{"compound": "LaTa3", "space_group": "P63/mmc", "method": "ML-PBEsol", "Young's modulus [GPa]": 86}